Predictions of a model fitted to DFT (not first-principles results)

Task: estimate the ML-HSE06 result for ZnTiAs₂O₈ (space group P2, #3).
Answer: predicted Eg (with SOC) 4.2 eV

Task: estimate the ML-r²SCAN result for Ti₄Cu₃Ga₂ (space group C2/m, #12).
Answer: predicted Eg (with SOC) 0.0 eV

Task: estimate the ML-r²SCAN result for Ag₂AuIn (space group I-4m2, #119).
Answer: predicted Eg (with SOC) 0.0 eV

Q: What does ML-r²SCAN give for Mg₃Sc₃Ge₉Ir₅Pt (space group Amm2, #38)?
A: The predicted Eg (with SOC) is 0.0 eV.

Q: What does ML-r²SCAN give for LiLaMo2 (space group Cmcm)?
A: The predicted Eg (with SOC) is 0.0 eV.

Task: estimate the ML-HSE06+D3 result for InGa₂Ag₃Te₆ (space group I-42d, #122).
Answer: predicted Eg (with SOC) 0.9 eV

Q: What does ML-HSE06 give for Ba₂CdTeO₆ (space group P2₁/c, #14)?
A: The predicted Eg (with SOC) is 3.1 eV.

Task: estimate the ML-HSE06 result for Cu2CdSnO2Se2 (space group Fmm2).
Answer: predicted Eg (with SOC) 0.3 eV

Q: What does ML-r²SCAN give for Sc₂RhIrGa₄ (space group Amm2, #38)?
A: The predicted Eg (with SOC) is 0.0 eV.

Q: What does ML-HSE06 give for Hf₃TiO₂(VO₄)₄ (space group Cm, #8)?
A: The predicted Eg (with SOC) is 3.9 eV.

Task: estimate the ML-r2SCAN+rVV10 result for La(NO₃)₃ (space group P2₁/c, #14).
Answer: predicted Eg (with SOC) 4.0 eV

Q: What does ML-r²SCAN give for V2Ba3Ni3 (space group P-6m2)?
A: The predicted Eg (with SOC) is 0.0 eV.

Task: estimate the ML-r²SCAN result for BaPd₂Zn₃ (space group P6/mmm, #191).
Answer: predicted Eg (with SOC) 0.0 eV

Task: estimate the ML-HSE06 result for K3LaV2O8 (space group P-3m1).
Answer: predicted Eg (with SOC) 5.1 eV

Task: estimate the ML-r2SCAN+rVV10 result for Ba₃SbDy₃Te₈ (space group R-3m, #166) (remark: 4f levels left out).
Answer: predicted Eg (with SOC) 0.5 eV

Q: What does ML-r²SCAN give for MgTe2P3 (space group P-3m1)?
A: The predicted Eg (with SOC) is 0.0 eV.